Formula & Space group & Theory & Threshold energy for direct absorption of 10 per micrometer [eV] \\
\hline
monoclinic SiTePtSeS$_3$ & No. 14 & ML-r²SCAN+rVV10 shifted to the HSE06 gap & 2.07 \\
orthorhombic Sb$_3$Te$_6$As & No. 62 & ML-r²SCAN shifted to the HSE06 gap & 1.11 \\
trigonal InYO$_2$(HfN$_2$) & No. 156 & ML-r²SCAN shifted to the HSE06 gap & 3.97 \\
Ba10Nd5Os2Ru3O30 & C2/m & ML-r²SCAN shifted to the HSE06 gap & 1.58 \\